A fitted model's guesses for known or invented materials (not calculations).

When Fm-3m TiN(100) on Fm-3m SrTe(100) is calculated with ML-r2SCAN+rVV10 with HSE06 band edges (remark: this method failed a lab check), the φ$_{Bp}$ is 1.8 eV.
We ran ML-r²SCAN on Hf6GaRu5 in Immm and found that its elastic constant C$_{12}$ is 132 GPa.
We ran ML-r2SCAN+rVV10 on Rb$_{2}$Cs$_{2}$CdCl$_{6}$ in C2/m and found that its m$_{h}$* (DOS) is 12 m₀.
We ran ML-r²SCAN on Ni$_{3}$AsSn$_{4}$Sb in P$\bar{3}$m1 and found that its total magnetic moment per atom is 0.00 Bohr magnetons per atom.